{"compound": "AsCrMnO6", "space_group": "P4_2nm, #102", "method": "ML-r²SCAN+U", "widest phononic band gap [1/cm]": 37}
{"compound": "CsCuS2", "space_group": "Pnma", "method": "ML-r²SCAN+rVV10 and r²SCAN", "frequency of the highest polar LO mode [1/cm]": 419}
{"compound": "Al6CoGe2", "space_group": "P6/mmm, #191", "method": "ML-r2SCAN", "ε1 at 633 nm": 6.9}
{"compound": "InLa3Rh", "space_group": "P2_1, #4", "method": "ML-r2SCAN", "ωp,min [eV]": 1.47}
{"compound": "O10ScSi3Y3", "space_group": "C2, #5", "method": "ML-r2SCAN", "C66 [GPa]": 64.9}
{"compound": "Cd2P4SiSn", "space_group": "I-4, #82", "method": "ML-r2SCAN", "unsigned hydrostatic piezo coefficient dh [pC/N]": 0.01}
{"compound": "B4IrLu", "space_group": "Pbam, #55", "method": "ML-r2SCAN", "smallest principal Drude plasma energy ħω_p [eV]": 2.77}
{"compound": "Cl7CsMg2Rb2", "space_group": "I4/mmm, #139", "method": "ML-r²SCAN+rVV10", "density of states effective mass for electrons [m_0]": 0.44}
{"compound": "a-(SiO2)0.608(Ga2O3)0.17(ZrO2)0.222", "method": "ML-r²SCAN with HSE06's shift", "remark": "a learned potential made the glass; this method failed a lab check", "n (λ = 633 nm)": 1.681}
{"compound": "OSeSi", "space_group": "Cmmm, #65", "system": "P_Si defect, in the growth environment that most promotes this defect", "method": "ML-r²SCAN+rVV10 with HSE06 band edges", "remark": "further charges may be stable", "ΔEf(q = 0) with the Fermi energy at the VBM [eV]": 1.54}
{"compound": "CeGeSc", "space_group": "Pnma, #62", "method": "ML-r2SCAN", "density ρ [g/cm^3]": 5.67}
{"compound": "AgPrSn", "space_group": "Pnma, #62", "method": "ML-r2SCAN", "bulk/shear modulus ratio": 1.91}